Estimated by a model fitted to DFT

Within ML-HSE06, Y in interstitial configuration, q = +3 in Cu2O (cuprite) is found to have a rate-limiting migration barrier of 0.71 eV.